a-SiO2/a-HfO2 interface with Na–Sm oxide interlayer (cation ratio 75:25) / ML-r2SCAN (remark: a learned potential made the glass; this method failed a lab check; the HfO2 is largely crystalline) / threshold-voltage change (ΔVTH) -1.364 V
Tc5GaB2 (001) (I4/mcm, No. 140) / ML-r2SCAN / surface energy γ 2.33 J m-2
U2Si2Te2MoO16 (1-22) (P-1, No. 2) / ML-r2SCAN+rVV10 / ionization potential 6.72 eV
Mn2Fe3Hf4 (I4/mmm, No. 139) / ML-r2SCAN, quasi-harmonic to first order / mean linear thermal expansion coefficient at 300 K from r2SCAN 9.2 ppm/°C
ordered Ge0.4375Si0.5625 (001) (P1, No. 1), from the bulk band edges / ML-r2SCAN / ionization potential 4.82 eV
NaHgS (C2/m, No. 12) / ML-DD-RSH-CAM with spin-orbit coupling / estimated bandgap 2.73 eV
Sr8Bi5Te (I-4, No. 82), neutral tellurium monovacancy, Te-rich chemical potentials / ML-r2SCAN+rVV10 / E_f 4.10 eV
HfV5Se3O21 (P21/m, No. 11), temperature: 300 K / ML-r2SCAN+U / lattice thermal conductivity without isotope scattering 1.67 W m⁻¹ K⁻¹
Cu2CdSiTeSe3 (Cm, No. 8), substitutional silver impurity at the cadmium site / ML-r2SCAN with HSE06 band edges (remark: further charges may be stable) / (0/−) level relative to the valence band maximum 0.04 eV
I4/mmm Gd2BiO2(001) on Im-3m Li(110) / ML-r2SCAN+rVV10 (remark: this method failed a lab check) / ideal work of separation 1.97 J m-2
P42/nmc HfO2 (001) with a Pa-3 MgSe2 (110) overlayer / ML-r2SCAN+rVV10 with HSE06 band edges / valence-band offset (MgSe2 minus HfO2) 3.17 eV
Ge0.75Si0.25/Ge0.96875Si0.03125 on Si(110) / ML-HSE06 with spin–orbit coupling (remark: this method failed a lab check) / conduction-band offset (Si0.03125Ge0.96875 minus Si0.25Ge0.75) 0.04 eV